Estimated by a model fitted to DFT

* HfO2 (Pca21), Si_Hf-F_i complex: surrogate HSE06 complex binding energy for total charge +2 0.56 eV
* silicon, C(Si) diffusing via V(Si) carrying total charge -1: ML-predicted HSE06 energy barrier for diffusion (excluding formation) 2.68 eV